Surrogate-model predictions

1. anatase TiO2 (I41/amd), Ca on Ti's site next to Te on O's site: surrogate hybrid DFT (HSE06) complex binding energy (isolated defects minus complex) for Ca_Ti′′ + Te_O•• → (Ca_Ti-Te_O)× 0.87 eV
2. gallium(III) phosphide, F-H pair (F_P–Hᵢ): ML-estimated hybrid DFT (HSE06) complex binding energy (isolated defects minus complex) for F_P•• + Hᵢ• → (F_P-Hᵢ)••• 0.03 eV
3. wurtzite GaN (P63mc), interstitial C next to interstitial Li: ML-predicted hybrid DFT (HSE06) complex binding energy (isolated defects minus complex) for neutral pair from neutral constituents 1.49 eV
4. carbon (Fd-3m, no. 227), Mg-Cl pair (Mg_C–Clᵢ): ML-estimated hybrid DFT (HSE06) complex binding energy (isolated defects minus complex) for EF at midgap 4.13 eV
5. low quartz (silicon dioxide), As-Cu pair (As_O–Cuᵢ): ML-estimated hybrid DFT (HSE06) complex binding energy (isolated defects minus complex) for As_O× + Cuᵢ• → (As_O-Cuᵢ)• 1.27 eV
6. beta-silicon nitride, B-vacancy pair (B_Si–v_Si): surrogate hybrid DFT (HSE06) complex binding energy (isolated defects minus complex) for EF at the VBM 1.69 eV
7. 2H-MoS2 (P63/mmc), Ga on S's site next to N on S's site: estimated hybrid DFT (HSE06) complex binding energy (isolated defects minus complex) for EF at the VBM 0.91 eV
8. monoclinic HfO2 (P21/c), In on Hf's site next to interstitial O: surrogate hybrid DFT (HSE06) complex binding energy (isolated defects minus complex) for In_Hf′ + Oᵢ•• → (In_Hf-Oᵢ)• 0.93 eV